## barium zinc tin oxide (Ba7ZnSn12O32) [Cm], (021) surface
ML-DFT-r2SCAN results
surface energy: 0.93 J/m²

## sodium lutetium fluoride (Na3LuF6) [P2_1/c], interstitial lutetium, at the chemical potential limit most favorable to the defect
ML-r²SCAN with HSE06 band edges results
remark: further charges may be stable
formation energy with Fermi level in mid gap: -2.12 eV

## Zr-Mg-Zn compound Zr2MgZn3 [P-3m1]
ML-DFT-r2SCAN results
bulk modulus: 95 GPa

## GeBrF [R3m]
ML-DFT-HSE06 results
estimated band gap: 3.87 eV

## BaMgZn3Ge2Pt3 [P6/mmm]
ML-DFT-r2SCAN results
shear modulus: 33.8 GPa

## ZnPtF6 [R-3], Se on F's site
ML-r²SCAN with HSE06 band edges results
remark: further charges may be stable
transition level above valence band (+1/0): 1.49 eV

## Mg3Ti on amorphous HfO2
ML-DFT-r2SCAN results
remark: a learned potential made the glass
unrelaxed work of separation: 2.04 J/m²

## VH2(111) (Fm-3m) on top of In2S3(001) (I4_1/amd)
ML-r²SCAN+rVV10 with HSE06 band edges results
remark: this method failed a lab check
electron barrier: -0.03 eV

## calcium cobalt silicide (CaCo2Si2) [P-6m2]
ML-DFT-r2SCAN results
plasma frequency: 4.14 eV

## In0.0625Al0.5625Ga0.375As/Al0.25Ga0.75As0.75Sb0.25 heterostructure on a (001) InP substrate
ML-HSE06 + spin-orbit coupling results
remark: this method failed a lab check
hole barrier from the first layer into the second: -0.34 eV

## MoGe2(001) (Pnma)/La4Ti3O12(0001) (R-3)
ML-r²SCAN+rVV10 results
remark: this method failed a lab check
work of separation: 1.45 J/m²

## C26H26O8 [P-1]
ML-DFT-HSE06 results
electronic permittivity: 2.89

## a-As0.25Te0.75
ML-r²SCAN+rVV10 results
remark: a learned potential made the glass
Young's modulus: 18.8 GPa

## a-B19Ge39Si14Te28
ML-r²SCAN+rVV10 results
remark: a learned potential made the glass
density: 4.85 g/cm³

## AlGaN (62.5% Al)/InAlN (12.5% In) heterostructure on a (0001) In0.125Al0.875N substrate
ML-HSE06 + spin-orbit coupling results
remark: this method failed a lab check
electron barrier from the first layer into the second: -0.16 eV

## barium magnesium arsenide (Ba2MgAs2) [Pnna]
ML-r²SCAN+rVV10 results
shear modulus: 21.3 GPa

## amorphous SiO2/HfO2 gate stack with 75% Pr–25% Mo oxide dipole layer
ML-DFT-r2SCAN results
remark: a learned potential made the glass; this method failed a lab check; the HfO2 is largely crystalline
threshold shift: -0.475 V

## Ta-Nb-Al compound TaNb14Al [P4/mmm], (001) surface
ML-DFT-r2SCAN results
work function: 4.05 eV

## Sc-Sr-Pd compound ScSr2Pd6 [P6/mmm]
ML-DFT-r2SCAN results
bulk modulus: 89 GPa

## cesium cobalt fluoride (Cs2CoF4) [I4/mmm], (001) surface
ML-DFT-r2SCAN results
surface energy: 0.13 J/m²

## InSc/a-ZrO2
ML-DFT-r2SCAN results
remark: a learned potential made the glass; this method failed a lab check
effective work function: 3.62 eV

## CsNaLiAlO3 [Cc]
ML-DFT-r2SCAN results
mean electron mass: 0.44 electron masses

## a-Al0.82Y0.18OxNy (N/(N+O) = 0.39)
ML-r²SCAN+rVV10 results
remark: a learned potential made the glass
Young's modulus: 164 GPa

## Pt(100) (Fm-3m) on top of MoTe2(0001) (P6_3/mmc), lattice match 2
ML-r²SCAN+rVV10 with HSE06 band edges results
remark: this method failed a lab check
electron barrier: 0.58 eV

## yttrium vanadium bismuth oxide (Y2V4Bi2O7) [C2/c]
ML-DFT-r2SCAN results
bulk modulus: 106 GPa

## Mo3S4/GaN(000-1) metal-semiconductor junction
ML-r²SCAN with HSE06 band edges results
remark: this method failed a lab check
electron barrier: 1.74 eV

## Ta-Co-Fe compound Ta3CoFe8 [R3m], (10-11) surface
ML-DFT-r2SCAN results
surface energy: 2.84 J/m²

## Co-Pd-Al compound Co3PdAl4 [I4/mmm]
ML-DFT-PBEsol results
resistivity at 300 K: 6.3 μΩ cm

## interface between Ag(111) and Sn-ended SrSnO3(010) (orthorhombic perovskite type)
ML-r²SCAN+rVV10 with HSE06 band edges results
electron barrier: 1.04 eV

## Nb3Hf/a-Al2O3
ML-DFT-r2SCAN results
remark: a learned potential made the glass
unrelaxed work of separation: 3.20 J/m²

## nickel scandium sulfide (Ni3Sc2S2) [R-3m], (0001) surface
ML-DFT-r2SCAN results
work function: 4.93 eV

## calcium nickel tin oxide (CaNi3Sn4O12) [Im-3]
ML-DFT-r2SCAN results
mean electron mass: 0.30 electron masses